{"formula": "Pb3HfSr6N4F10", "sg": "P3m1", "xc": "ML-DFT-r2SCAN", "average elastic wave velocity vm [km/s]": 2.50}
{"formula": "Ge3H19NNa2O12P2", "sg": "P-1", "xc": "ML-r2SCAN+rVV10", "average elastic wave velocity vm [km/s]": 2.66}